compound	symmetry	system	functional	result
Fr2ZnH4	Pnma	neutral missing Zn atom, Zn-rich	ML-DFT-r2SCAN	net moment change -0.01 μB
Ho2Bi4Te4Se4BrCl	P4/mmm	-	ML-DFT-r2SCAN	lattice vibrational free energy at 1000 K -528 meV atom⁻¹